# Machine-learning estimates (not calculations)

[ML-DFT (r2SCAN)] Zr₆ZnN₄ (space group I4/mmm, #139): shear modulus of elasticity = 102 GPa
[ML-DFT (r2SCAN)] Ni₂RbSb₂ (space group I4/mmm, #139): shear modulus of elasticity = 16.9 GPa
[ML-DFT (r2SCAN)] Ir₉RhMn₂ (space group P4/mmm, #123): shear modulus of elasticity = 187 GPa
[ML-DFT (r2SCAN)] TiAl4C4 (space group P-3m1): shear modulus of elasticity = 125 GPa
[ML-DFT (r2SCAN)] HfDy₂N (space group Immm, #71): shear modulus of elasticity = 56 GPa
[ML-DFT (r2SCAN)] Rh₂Ir₉WV₃As₃₆ (space group P3̄, #147): shear modulus of elasticity = 106 GPa
[ML-DFT (r2SCAN)] TbMo5PdSe2S6 (space group P1): shear modulus of elasticity = 39.6 GPa
[ML-DFT (r2SCAN)] Sn₂Ni₃GaDy₄Sm (space group P6₃/mmc, #194): shear modulus of elasticity = 38.6 GPa
[ML-DFT (r2SCAN)] Ga₂BeSiP₄ (space group C2/c, #15): shear modulus of elasticity = 63 GPa
[ML-DFT (r2SCAN)] TiTaCa₅Li₃O₁₁ (space group P2/c, #13): shear modulus of elasticity = 67 GPa
[ML-r2SCAN+rVV10] B₅O₄ (space group C2/m, #12): shear modulus of elasticity = 49.0 GPa
[ML-DFT (r2SCAN)] ScLiKF₅ (space group P2₁/c, #14): shear modulus of elasticity = 23.4 GPa
[ML-r2SCAN+rVV10] HfMg₄N₄ (space group P1̄, #2): shear modulus of elasticity = 63 GPa
[ML-DFT (r2SCAN)] Au₈VO₃₂As₇ (space group C2, #5): shear modulus of elasticity = 20.2 GPa
[ML-DFT (r2SCAN)] Ho3Au3Sb4 (space group P2/m): shear modulus of elasticity = 39.4 GPa
[ML-DFT (r2SCAN)] V₂LaCa₄ (space group R3̄m, #166): shear modulus of elasticity = 12.2 GPa